compound; method; remark; result
glassy Zn₂₈Ga₇Te₁₄Se₅₁ (at.%); ML-r2SCAN+D3; a learned potential made the glass; predicted bandgap without tail states 1.60 eV
amorphous Sb73Al27 oxynitride with 14% N; ML-HSE06 hybrid DFT; a learned potential made the glass; predicted Eg (with band tails) 3.11 eV
glassy Si₀.₆₈La₀.₃₂O₁.₂₉N₀.₃₆; ML-r2SCAN meta-GGA; a learned potential made the glass; predicted Eg (with band tails) 3.49 eV
glassy Si₀.₅₈Ta₀.₃₁Sc₀.₁₁O₁.₃₈N₀.₄₈; ML-r2SCAN meta-GGA; a learned potential made the glass; predicted Eg (with band tails) 2.74 eV
glassy Ga₇As₁₁Se₆S₇₆ (at.%); ML-r2SCAN+D3; a learned potential made the glass; predicted bandgap without tail states 1.84 eV
glassy Sc₀.₆₂Si₀.₃₈O₀.₉N₀.₅₃; ML-HSE06 hybrid DFT; a learned potential made the glass; predicted Eg (with band tails) 3.99 eV
glassy SiO₂–TiO₂–Y₂O₃ (82.5 mol% SiO₂, 14.4 mol% TiO₂, 3.1 mol% Y₂O₃); ML-r2SCAN meta-GGA; a learned potential made the glass; predicted Eg (with band tails) 3.61 eV
glassy Al₂O₃–SrO–Ga₂O₃ (42.4 mol% Al₂O₃, 40 mol% SrO, 17.6 mol% Ga₂O₃); ML-HSE06 hybrid DFT; a learned potential made the glass; predicted Eg (with band tails) 4.76 eV
amorphous Ge27Si12Te52Se9; ML-HSE06 hybrid DFT; a learned potential made the glass; predicted bandgap without tail states 1.46 eV
glassy SiO₂–Y₂O₃–Al₂O₃ (66.7 mol% SiO₂, 18 mol% Y₂O₃, 15.3 mol% Al₂O₃); ML-r2SCAN meta-GGA; a learned potential made the glass; predicted Eg (with band tails) 4.64 eV
glassy Ga₆Ge₆Si₉Te₇₉ (at.%); ML-HSE06 hybrid DFT; a learned potential made the glass; predicted bandgap without tail states 1.34 eV
glassy Ta₂O₅–MgO–SiO₂ (29.9 mol% Ta₂O₅, 45.5 mol% MgO, 24.7 mol% SiO₂); ML-HSE06 hybrid DFT; a learned potential made the glass; predicted Eg (with band tails) 4.98 eV
glassy Si₀.₇₁La₀.₂₉O₁.₆₂N₀.₁₆; ML-HSE06 hybrid DFT; a learned potential made the glass; predicted Eg (with band tails) 5.00 eV
amorphous La48Si46Mg6 oxide; ML-HSE06 hybrid DFT; a learned potential made the glass; predicted Eg (with band tails) 5.66 eV
amorphous Sb29Si17Ga9Te39Se6; ML-HSE06 hybrid DFT; a learned potential made the glass; predicted bandgap without tail states 1.47 eV
glassy Si₀.₆₂Y₀.₃Sc₀.₀₈O₁.₄₃N₀.₂₅; ML-HSE06 hybrid DFT; a learned potential made the glass; predicted Eg (with band tails) 4.83 eV